Learned estimates of DFT results for materials that may not exist (not simulated directly).

We ran ML-r2SCAN meta-GGA on a single Mg ↔ Ti site swap in TiMg₃Si₂ in Fd3̄m, No. 227 (charge: 0) and found that its E_f (close antisite pair) is 1.3 eV. When a single N ↔ Mg site swap in Mg₃NF₃ in Pm3̄m, No. 221 (charge: 0) is calculated with ML-r2SCAN meta-GGA, the E_f (close antisite pair) is 10.4 eV. When a single Al ↔ Sr site swap in Al₄Zn₂Sr₃ in P6̄m2, No. 187 (charge: 0) is calculated with ML-r2SCAN meta-GGA, the E_f (close antisite pair) is 2.4 eV. We ran ML-r2SCAN meta-GGA on a single Hg ↔ Tl site swap in SmMgTlSi₁₀Sn₂Hg in Pmm2, No. 25 (charge: 0) and found that its E_f (close antisite pair) is 0.1 eV.